Estimated by a model fitted to DFT

* Pmmn TaNi3(010) on Cmcm Pd3S(001): ML-r2SCAN+rVV10 work of separation per unit area 4.4 J m⁻²
* F-43m InP(111)B on Fm-3m Mg2Sn(111): ML-r2SCAN+rVV10 work of separation per unit area 1.3 J m⁻²
* cubic ZrC(100) covered by cubic HfN(100): ML-r2SCAN+rVV10 work of separation per unit area 4.5 J m⁻²
* monoclinic HgCdO$_2$(11$\bar{1}$) covered by cubic Mo$_3$Al$_2$C(100): ML-r2SCAN+rVV10 (remark: this method failed a lab check: work of separation) work of separation per unit area 3 J m⁻²
* hexagonal Ti$_2$InN(0001) covered by cubic BaMoO$_3$(100): ML-r2SCAN+rVV10 work of separation per unit area 3.8 J m⁻²
* Pd(001) bonded to corundum-type In$_2$O$_3$(0001): ML-r2SCAN+rVV10 (remark: this method failed a lab check: a work of adhesion's change between two substrates) interface separation energy 1.6 J m⁻²
* orthorhombic Ba$_2$ZnSb$_2$(011) covered by orthorhombic InVO$_4$(010): ML-r2SCAN+rVV10 work of separation per unit area 1.4 J m⁻²
* trigonal Ta$_2$C(10$\bar{1}$0) covered by tetragonal La$_2$BiO$_2$(101): ML-r2SCAN+rVV10 work of separation per unit area 2.3 J m⁻²